Estimates, from a fitted model

ML-estimated band gap [eV]:
NdZnAs0.3P0.7O (P4/nmm), 1.9
Ca2O10SSc6, 4.4
Ca3Ag0.9Na0.1O4, 1.7
O4Rb2Sb, 3.6
As4Ho2S16Sr3, 2.3
Rb2PtF1.5I4.5, 1.3
Li1.7Ag0.3SrSnS4, 2.6
InO2Rb, 3.6